Estimates from a network trained on simulations for possibly hypothetical materials (not simulated directly):

Calculations on amorphous Se-Sb-S (43 at.% Sb and 11 at.% S, balance Se) with ML-r²SCAN (remark: a learned potential made the glass) yield a static dielectric constant of 28.2. Calculations on amorphous Al20.3La20.3O56.4N3 with ML-r²SCAN (remark: a learned potential made the glass) yield a static dielectric constant of 17.5. Calculations on amorphous Si32.2Al4O51.1N12.8 with ML-r²SCAN (remark: a learned potential made the glass) yield a static dielectric constant of 4.95. With ML-r²SCAN, we obtain for amorphous As-Te-Si (34 at.% Te and 29 at.% Si, balance As) (remark: a learned potential made the glass) a static dielectric constant of 13.1.